Output of a DFT surrogate for known or invented materials (not first-principles results)

ML-r²SCAN with HSE06 band edges gives O vacancy in Ca3V2O8 (space group P21/c) (remark: further charges may be stable) a (+/0) donor level above the valence band of 4.29 eV.
ML-DD-RSH-CAM predicts that a missing nitrogen atom (VN) in monoclinic La2AlN3 (space group #15) (remark: further charges may be stable) has a (+/0) donor level above the valence band of 2.76 eV.
ML-r²SCAN with HSE06 band edges predicts that scandium-site iron (FeSc) in orthorhombic Sc2HfS5 (space group #62) (remark: further charges may be stable) has a (+/0) donor level above the valence band of 0.21 eV.
ML-r²SCAN with HSE06 band edges gives a missing germanium atom (VGe) in trigonal BaSn2GeS4 (space group #152) (remark: further charges may be stable) a (+/0) donor level above the valence band of 0.13 eV.
ML-r²SCAN with HSE06 band edges gives a scandium self-interstitial (Sc_i) in tetragonal YScTe2Se2 (space group #107) (remark: further charges may be stable) a (+/0) donor level above the valence band of 0.71 eV.
ML-DFT-HSE06 gives Nb on Hf's site in HfFeRhAl (space group F-43m) (remark: further charges may be stable) a (+/0) donor level above the valence band of 0.82 eV.
ML-DFT-HSE06 predicts that a thallium-on-sodium antisite (TlNa) in rhombohedral NaTlO2 (space group #166) (remark: further charges may be stable) has a (+/0) donor level above the valence band of 1.94 eV.
ML-r²SCAN with HSE06 band edges predicts that Cl on O's site in In3GdO6 (space group R-3) (remark: further charges may be stable) has a (+/0) donor level above the valence band of 3.25 eV.
ML-DFT-HSE06 predicts that nitrogen-site carbon (CN) in rhombohedral MgB9N (space group #166) (remark: further charges may be stable) has a (+/0) donor level above the valence band of 0.25 eV.
ML-r²SCAN+rVV10 with HSE06 band edges predicts that oxygen-site fluorine (FO) in tetragonal silicon dioxide (space group #137) (remark: further charges may be stable) has a (+/0) donor level above the valence band of 5.18 eV.
ML-r²SCAN with HSE06 band edges predicts that nitrogen-site oxygen (ON) in o-zirconium(IV) nitride (remark: further charges may be stable) has a (+/0) donor level above the valence band of 1.96 eV.
ML-r²SCAN with HSE06 band edges predicts that a missing carbon atom (VC) in tetragonal calcium acetylide (space group #139) (remark: further charges may be stable) has a (+/0) donor level above the valence band of 1.72 eV.
ML-r²SCAN+rVV10 with HSE06 band edges gives Mg on Cu's site in AgCuZnSnTe4 (space group I-4) (remark: further charges may be stable) a (+/0) donor level above the valence band of 0.42 eV.
ML-r²SCAN+rVV10 with HSE06 band edges gives magnesium-site thulium (TmMg) in orthorhombic MgSnAsP (space group #24) (remark: further charges may be stable; 4f levels left out) a (+/0) donor level above the valence band of 1.68 eV.
ML-r²SCAN+rVV10 with HSE06 band edges gives sulfur-site bromine (BrS) in rhombohedral TlNdS2 (space group #166) (remark: further charges may be stable; 4f levels left out) a (+/0) donor level above the valence band of 2.10 eV.
ML-r²SCAN+rVV10 with HSE06 band edges predicts that a sulfur-on-tungsten antisite (SW) in triclinic W3Se2S12 (space group #1) (remark: further charges may be stable) has a (+/0) donor level above the valence band of 0.32 eV.
ML-r²SCAN+rVV10 with HSE06 band edges predicts that zinc-site titanium (TiZn) in cubic Zn3BeTe4 (space group #215) (remark: further charges may be stable) has a (+/0) donor level above the valence band of 0.71 eV.
ML-DD-RSH-CAM gives nitrogen-site silicon (SiN) in cubic tin(IV) nitride (space group #227) (remark: further charges may be stable) a (+/0) donor level above the valence band of 1.73 eV.
ML-DFT-HSE06 gives a sulfur-on-lithium antisite (SLi) in hexagonal LiNbS2 (space group #194) (remark: further charges may be stable) a (+/0) donor level above the valence band of 0.31 eV.
ML-r²SCAN with HSE06 band edges predicts that Ga vacancy in AgGaS2 (space group I-42d) (remark: further charges may be stable) has a (+/0) donor level above the valence band of 0.64 eV.
ML-r²SCAN with HSE06 band edges gives a gallium-on-calcium antisite (GaCa) in orthorhombic CaGa4S7 (space group #31) (remark: further charges may be stable) a (+/0) donor level above the valence band of 1.64 eV.
ML-r²SCAN+rVV10 with HSE06 band edges predicts that a hafnium self-interstitial (Hf_i) in triclinic ordered Hf0.5Ti0.5S3 (space group #2) (remark: further charges may be stable) has a (+/0) donor level above the valence band of 1.33 eV.
ML-DD-RSH-CAM predicts that Ru on Li's site in LiPrO2 (space group P21/c) (remark: further charges may be stable; 4f levels left out) has a (+/0) donor level above the valence band of 4.44 eV.
ML-DD-RSH-CAM predicts that a missing oxygen atom (VO) in monoclinic C18H32CdTi6O8 (space group #5) (remark: further charges may be stable) has a (+/0) donor level above the valence band of 3.00 eV.
ML-r²SCAN with HSE06 band edges predicts that a missing antimony atom (VSb) in monoclinic Zn2Si2BSb2P3 (space group #5) (remark: further charges may be stable) has a (+/0) donor level above the valence band of 0.41 eV.
ML-DFT-HSE06 predicts that an arsenic self-interstitial (As_i) in trigonal CaMg5As4 (space group #164) (remark: further charges may be stable) has a (+/0) donor level above the valence band of 0.57 eV.
ML-DD-RSH-CAM gives Zn on O's site in Ca2MnZn6O9 (space group P-1) (remark: further charges may be stable) a (+/0) donor level above the valence band of 2.79 eV.
ML-r²SCAN with HSE06 band edges predicts that Si on Al's site in GaAlP2 (space group I-42d) (remark: further charges may be stable) has a (+/0) donor level above the valence band of 2.23 eV.
ML-DFT-HSE06 predicts that fluorine-site oxygen (OF) in orthorhombic Sr2AuF6 (space group #64) (remark: further charges may be stable) has a (+/0) donor level above the valence band of 0.72 eV.
ML-r²SCAN with HSE06 band edges gives interstitial N in Mg8Al3As3C2N16 (space group Fmm2) (remark: further charges may be stable) a (+/0) donor level above the valence band of 0.76 eV.
ML-DFT-HSE06 predicts that Ho on Ba's site in BaMo4O8(PO4)2 (space group I-42m) (remark: further charges may be stable; 4f levels left out) has a (+/0) donor level above the valence band of 1.86 eV.
ML-DD-RSH-CAM gives N vacancy in Mg4P6N12Te (space group I-43m) (remark: further charges may be stable) a (+/0) donor level above the valence band of 3.56 eV.